Neural-network predictions for real and hypothetical materials (not calculations).

[ML-r2SCAN] La5Cu2Sn5 in Pmn21: cohesive energy E_c = 4.4 eV/atom
[ML-r2SCAN] Zr2VAl in P4/mmm: cohesive energy E_c = 5.2 eV/atom
[ML-r2SCAN+rVV10] Y2GeS5 in #14: cohesive energy E_c = 5.2 eV/atom
[ML-r2SCAN] GaMn2O6 in #139: cohesive energy E_c = 4.6 eV/atom
[ML-r2SCAN] La3Mg16ZnIr4 in #162: cohesive energy E_c = 3.2 eV/atom
[ML-r2SCAN] BaTePtO6 in #149: cohesive energy E_c = 4.5 eV/atom
[ML-r2SCAN+rVV10] C10H14NO5As in #4: cohesive energy E_c = 4.6 eV/atom
[ML-r2SCAN+rVV10] Ca3Ag4Bi4 in #63: cohesive energy E_c = 3.1 eV/atom
[ML-r2SCAN] Sc3Ag2C in Cmmm: cohesive energy E_c = 4.7 eV/atom
[ML-r2SCAN] MnZrPd6 in Fm-3m: cohesive energy E_c = 4.8 eV/atom
[ML-r2SCAN] Th3Ni2Ge7 in R-3m: cohesive energy E_c = 5.2 eV/atom
[ML-r2SCAN] Na4Ge2MoWS14 in #36: cohesive energy E_c = 3.8 eV/atom
[ML-r2SCAN] GdCd3O6 in #148: cohesive energy E_c = 4.0 eV/atom
[ML-r2SCAN] Ba2SeP in #225: cohesive energy E_c = 4.1 eV/atom
[ML-r2SCAN] Sr3Pt7B2 in R-3m: cohesive energy E_c = 5.6 eV/atom
[ML-r2SCAN+rVV10] Ga37P34 in #143: cohesive energy E_c = 3.7 eV/atom
[ML-r2SCAN] Mn6Sc2Al5Sn in #129: cohesive energy E_c = 3.8 eV/atom
[ML-r2SCAN] Mg2Ir3Sb in #164: cohesive energy E_c = 4.9 eV/atom
[ML-r2SCAN+rVV10] C2H7Se11 in P-1: cohesive energy E_c = 3.1 eV/atom
[ML-r2SCAN+rVV10] Bi2IrS7 in P21/c: cohesive energy E_c = 3.8 eV/atom
[ML-r2SCAN+rVV10] P6CrBi2 in #189: cohesive energy E_c = 3.3 eV/atom
[ML-r2SCAN+rVV10] RbC4O3SF9 in #14: cohesive energy E_c = 4.5 eV/atom
[ML-r2SCAN+rVV10] C11H10Zr2O in Cc: cohesive energy E_c = 5.4 eV/atom
[ML-r2SCAN] Mo2ReC3 in #187: cohesive energy E_c = 7.1 eV/atom